A fitted model's guesses for known or invented materials (not simulated directly)

ML-r2SCAN+rVV10 run on BiWScZr (Cmcm, orthorhombic) finished: incompressibility = 109 GPa
ML-r2SCAN+rVV10 run on TlY3O (Pm-3m, cubic) finished: incompressibility = 89 GPa